Output of a DFT surrogate for materials that may not exist:

ML-r2SCAN+rVV10 with HSE06 band edges gives a missing bromine atom (V_Br) in Ba2(PO4)Br (Pbcm) (remark: further charges may be stable) a (0/-) acceptor level above the valence band of 5.36 eV.